Machine-learning estimates, not calculations

[ML-predicted r2SCAN+rVV10] rutile-structured GeO2(101) covered by Ca(111) (remark: this method failed a lab check: a work of adhesion's change between two substrates): separation work = 3.83 J/m2
[ML-predicted r2SCAN+rVV10] LiC(101) on top of AlP(100): ideal work of separation (W_sep) = 1.1 J/m2
[ML-predicted r2SCAN+rVV10] Im-3m Mo(110) on Fm-3m SnF3(110) (remark: this method failed a lab check: work of separation): ideal work of separation (W_sep) = 1.64 J/m2
[ML-predicted r2SCAN+rVV10] FeSe2(010) on top of Si2N2O(110): ideal work of separation (W_sep) = 1 J/m2
[ML-predicted r2SCAN+rVV10] Hf(0001) on top of V3Ge(111): ideal work of separation (W_sep) = 4.2 J/m2
[ML-predicted r2SCAN+rVV10] W2C(101) on top of Ba2NF(0001) (remark: this method failed a lab check: work of separation): ideal work of separation (W_sep) = 1.44 J/m2
[ML-predicted r2SCAN+rVV10] Na(110) on top of Ba3P4(010) (remark: this method failed a lab check: work of separation): ideal work of separation (W_sep) = 0.46 J/m2
[ML-predicted r2SCAN+rVV10] Pd(110) on top of Nb3Au(110): ideal work of separation (W_sep) = 5.13 J/m2
[ML-predicted r2SCAN+rVV10] IrO2(110) on top of ThNiSn(100) (remark: this method failed a lab check: work of separation): ideal work of separation (W_sep) = 3.61 J/m2
[ML-predicted r2SCAN+rVV10] La2TiO5(001) on top of ScPtSb(110): ideal work of separation (W_sep) = 1.52 J/m2
[ML-predicted r2SCAN+rVV10] TiAl(101) on CaMoO4(112) (scheelite structure) (remark: this method failed a lab check: a work of adhesion's change between two substrates): separation work = 1.75 J/m2
[ML-predicted r2SCAN+rVV10] Fm-3m Ni(100) on Ibam Ba2ZnBi2(110) (remark: this method failed a lab check: work of separation): ideal work of separation (W_sep) = 1.47 J/m2
[ML-predicted r2SCAN+rVV10] LiPb(11-20) on top of LiPd(10-11): ideal work of separation (W_sep) = 1.59 J/m2
[ML-predicted r2SCAN+rVV10] ZrH2(112) on top of Pd2B(101): ideal work of separation (W_sep) = 3.09 J/m2
[ML-predicted r2SCAN+rVV10] Mo5Si3(100) on top of Cu15Si4(100): ideal work of separation (W_sep) = 4.1 J/m2
[ML-predicted r2SCAN+rVV10] R-3m Ti5Al2C3(0001) on Pmmn Cu3Sn(021): ideal work of separation (W_sep) = 3.49 J/m2
[ML-predicted r2SCAN+rVV10] TbHg(100) on top of NaInSe2(11-20) (remark: this method failed a lab check: work of separation): ideal work of separation (W_sep) = 2.24 J/m2
[ML-predicted r2SCAN+rVV10] I4/m Ti5Te4(100) on I4/mcm Co2B(110): ideal work of separation (W_sep) = 2.49 J/m2
[ML-predicted r2SCAN+rVV10] Mo2B(001) on top of MoSi2(110): ideal work of separation (W_sep) = 4.77 J/m2
[ML-predicted r2SCAN+rVV10] AgBr(100) on top of KMgH3(100): ideal work of separation (W_sep) = 0.6 J/m2
[ML-predicted r2SCAN+rVV10] LaMg2(111) on top of TiB2(10-12): ideal work of separation (W_sep) = 3.11 J/m2
[ML-predicted r2SCAN+rVV10] Fm-3m ScSe(100) on Pm-3n V3Sb(100): ideal work of separation (W_sep) = 1.78 J/m2
[ML-predicted r2SCAN+rVV10] Pm-3m BaMoO3(110) on P4/nmm BiOBr(001) (remark: this method failed a lab check: work of separation): ideal work of separation (W_sep) = 0.54 J/m2
[ML-predicted r2SCAN+rVV10] Nb2AlC(10-10) on top of ZrSiO4(110) (remark: this method failed a lab check: work of separation): ideal work of separation (W_sep) = 1.11 J/m2
[ML-predicted r2SCAN+rVV10] Fm-3m Pb(110) on P4/nmm BiOI(001) (remark: this method failed a lab check: work of separation): ideal work of separation (W_sep) = 0.34 J/m2
[ML-predicted r2SCAN+rVV10] Sc2Si2O7(110) covered by Al(111) (remark: this method failed a lab check: a work of adhesion's change between two substrates): separation work = 0.74 J/m2
[ML-predicted r2SCAN+rVV10] Pnma Ca2Sn(100) on Pna21 MgSiN2(100): ideal work of separation (W_sep) = 1.46 J/m2
[ML-predicted r2SCAN+rVV10] P63/mmc Cr2AlC(10-10) on F-43m GaN(110) (remark: this method failed a lab check: work of separation): ideal work of separation (W_sep) = 1.53 J/m2
[ML-predicted r2SCAN+rVV10] Si3Ge(210) [diamond structure (310)] on top of Pb2ZrTiO6(100) [perovskite (110)]: ideal work of separation (W_sep) = 2.15 J/m2
[ML-predicted r2SCAN+rVV10] Pm-3m LaPb3(110) on Fm-3m TiN(100): ideal work of separation (W_sep) = 0.98 J/m2
[ML-predicted r2SCAN+rVV10] Ag(110) on top of Ru5Si3(100): ideal work of separation (W_sep) = 2.64 J/m2
[ML-predicted r2SCAN+rVV10] TaN(10-11) (P-6m2) on top of tetragonal YSi2(101): ideal work of separation (W_sep) = 3.02 J/m2